# Output of a DFT surrogate for known or invented materials (not calculations)

With ML-DFT (r2SCAN), we obtain for a SbBO3(11-1) slab (space group #9) a surface formation energy of 0.45 J m⁻².